A machine-learned model estimated all of the following values to approximate the stated functional; they are not calculations or measurements. Some random noise has been added.

The ML-estimated DFT-HSE06 value of the incremental binding energy (separate cluster and interstitial minus the combined complex, all neutral) for one vanadium atom in an interstitial position trapped by a cluster of two In substituted next to a vacancy in α-Ge is 2.4 eV.
Turning to diamond cubic elemental silicon containing an interstitial Pt atom attached to the vacancy-centred Se4V cluster, the ML-estimated DFT-HSE06 interstitial detachment energy (cost of moving the added interstitial far from the cluster, all species neutral) amounts to 0.93 eV.
At the ML-estimated DFT-HSE06 level, the binding energy (positive if they attract) (between neutral defects) for Ge-site W next to a Mn interstitial defect in zinc-blende Si₀.₅Ge₀.₅ (atomically ordered alloy) is 2.0 eV.
System: P on Si's site next to interstitial Nb in diamond cubic Si (Fd-3m); functional: ML-estimated DFT-HSE06; binding energy (neutral pair from neutral constituents, energy cost of separating the pair): about 0.6 eV.
In ML-estimated DFT-HSE06, the E_b (> 0 is attractive) for neutral defects associated with a Br–Be defect pair (Br_{Si}–Be_{Ge}) in zinc blende Si0.5Ge0.5 (chemically ordered alloy) is 2.5 eV.
Question: For a sodium interstitial next to a substitutional phosphorus impurity at the germanium site (Naᵢ–P_Ge) in zincblende SiGe (ordered alloy phase), what is the binding energy (positive if they attract) (between neutral defects) in ML-estimated DFT-HSE06? Answer: 0.5 eV.
Evaluating the Eb (positive if bound) for neutral defects for Zr on Si's site next to interstitial Mo in diamond cubic Si (Fd-3m) with ML-estimated DFT-HSE06 gives 1.61 eV.
Our ML-estimated DFT-HSE06 estimate of the binding energy of the complex for neutral pair from neutral constituents (positive = bound) for the (Ta_{i}–B_{Si}) defect complex in zinc-blende Si0.5Ge0.5 (an ordered alloy) is 1.3 eV.
As for the Cd–Se complex (Cd_Si–Se_Ge) in zinc blende SiGe (F4̄3m, compositionally ordered alloy), the pair binding energy for neutral defects (positive if bound) with ML-estimated DFT-HSE06 comes out at 2.4 eV.
ML-estimated DFT-HSE06 puts the binding energy (positive if they attract) (between neutral defects) for the Cr(Si)-Mn(Si) associate in Si at about 2.1 eV.
The trapping energy (energy released when the neutral cluster binds one more neutral interstitial) obtained with ML-estimated DFT-HSE06 for the complex formed when one vanadium atom in an interstitial position joins a vacant site bordered by one As in substitutional positions in diamond cubic Si (Fd-3m, No. 227) is 3.29 eV.
Density functional theory with ML-estimated DFT-HSE06 puts the incremental binding energy (separate cluster and interstitial minus the combined complex, all neutral) for the complex formed when an interstitial Li atom joins the vacancy-dopant cluster NV in Si (elemental silicon) at 2.21 eV.
For the complex binding energy for neutral pair from neutral constituents (positive if bound) of the Al-W pair (Al<sub>i</sub>–W<sub>Si</sub>) in zinc-blende SiGe (an ordered alloy), ML-estimated DFT-HSE06 yields about 3.91 eV.
In ML-estimated DFT-HSE06, the binding energy (positive if they attract) (between neutral defects) associated with a gold–beryllium defect pair (Au_{i}–Be_{Ge}) in diamond-cubic Ge is 0.9 eV.
With exchange and correlation described by ML-estimated DFT-HSE06, the binding energy (positive if they attract) (between neutral defects) for Cr on Ge's site next to Li on Ge's site in diamond-cubic Ge (Fd-3m) is 1.3 eV.
